Machine-learning estimates, not calculations

[ML-estimated HSE06 hybrid DFT] baddeleyite-type hafnium oxide, pair made of Mn replacing Hf and Sn replacing Hf (remark: shallow levels aren't counted): trap level Et − Ev (+2/+1) = 0.51 eV
[ML-HSE06 hybrid DFT] 4H-silicon carbide (P6₃mc, #186), pair made of a C self-interstitial and a Ni interstitial defect (remark: shallow levels aren't counted): trap level Et − Ev (+1/0) = 1.36 eV